Estimates for ideal, clean interfaces

1. cubic MgPd (110)/cubic FeNi3 (111): estimated r2SCAN+rVV10 work of separation W_sep 3.36 J m-2
2. cubic V3Sb (110)/cubic Rb2Se (110): estimated r2SCAN+rVV10 (remark: this method failed a lab check: work of separation) work of separation W_sep 1.07 J m-2
3. hexagonal Re (0001)/cubic V3Si (100): estimated r2SCAN+rVV10 work of separation W_sep 5.42 J m-2
4. hexagonal Ti2AlC (0001)/cubic AlSb (111)A: estimated r2SCAN+rVV10 (remark: this method failed a lab check: work of separation) work of separation W_sep 2.89 J m-2
5. Ce(001) on LaAlO3(10−10) (rhombohedral perovskite structure): estimated r2SCAN+rVV10 (remark: this method failed a lab check: a work of adhesion's change between two substrates) work of separation W_sep 1.55 J m-2
6. trigonal CaCd2As2 (0001)/cubic GaP (110): estimated r2SCAN+rVV10 work of separation W_sep 0.7 J m-2
7. cubic RuAl (111)/hexagonal ScB2 (0001): estimated r2SCAN+rVV10 work of separation W_sep 5.43 J m-2
8. Fm-3m Fe3Si(110) on P-6m2 WC(11-20): estimated r2SCAN+rVV10 work of separation W_sep 4.36 J m-2
9. trigonal Ta2C (10-10)/cubic ZrN (100): estimated r2SCAN+rVV10 work of separation W_sep 3.71 J m-2
10. trigonal CaZn2As2 (0001)/trigonal Tm2O2S (0001): estimated r2SCAN+rVV10 work of separation W_sep 0.9 J m-2
11. Cmcm ScSi(010) on Pnma TiSi(110): estimated r2SCAN+rVV10 work of separation W_sep 2.11 J m-2
12. P63/mmc CuS(0001) on Pnma Ca3SiO(100): estimated r2SCAN+rVV10 (remark: this method failed a lab check: work of separation) work of separation W_sep 1.97 J m-2
13. tetragonal Mo2N (001)/tetragonal Y2BiO2 (001): estimated r2SCAN+rVV10 work of separation W_sep 2.22 J m-2
14. hexagonal SrAg5 (0001)/orthorhombic Ca3VN3 (010): estimated r2SCAN+rVV10 (remark: this method failed a lab check: work of separation) work of separation W_sep 1 J m-2
15. Pm-3m NdCd(100) on I4/m Ti5Se4(110): estimated r2SCAN+rVV10 work of separation W_sep 1.69 J m-2
16. hexagonal Zn (10-10)/monoclinic NbTe2 (20-1): estimated r2SCAN+rVV10 work of separation W_sep 0.62 J m-2
17. Pm-3m ScPd3(111) on P63/mmc Al5C3N(0001): estimated r2SCAN+rVV10 (remark: this method failed a lab check: work of separation) work of separation W_sep 1.86 J m-2
18. cubic MgAg (111)/cubic MgAu (111): estimated r2SCAN+rVV10 work of separation W_sep 2.7 J m-2
19. Pm-3m HfIr3(111) on Cmcm ScSi(001): estimated r2SCAN+rVV10 work of separation W_sep 4.1 J m-2
20. cubic Pt (100)/cubic VRh3 (110): estimated r2SCAN+rVV10 work of separation W_sep 5.6 J m-2
21. cubic VN (100)/trigonal Ge2Sb2Te5 (0001): estimated r2SCAN+rVV10 (remark: this method failed a lab check: work of separation) work of separation W_sep 0.57 J m-2
22. cubic TiRu (111)/cubic YPt3 (111): estimated r2SCAN+rVV10 work of separation W_sep 3.76 J m-2
23. trigonal TiSe2 (0001)/hexagonal ThIr5 (0001): estimated r2SCAN+rVV10 work of separation W_sep 1.92 J m-2
24. Cmc21 Bi2GeO5(100) on Pnma Cs2S(100): estimated r2SCAN+rVV10 work of separation W_sep 0.32 J m-2